Formula	Symmetry	Case	Functional	Result
In0.1875Ga0.8125Sb/In0.5Al0.5As on InP(001)	-	-	ML-HSE06 + spin-orbit coupling	predicted band gap Eg of the first layer 0.454 eV
Y8AsB3Se3	R-3m	-	ML-r²SCAN+rVV10	ε2^inter(1.5 eV) 10.2
SrAuMn	#189	-	ML-r²SCAN	ΔHf (incl. SOC) -0.44 eV atom⁻¹
CsRbS	#129	temp. 300 K	ML-r²SCAN+rVV10	heat-capacity-weighted anharmonic phonon linewidth as a percentage of frequency 6.39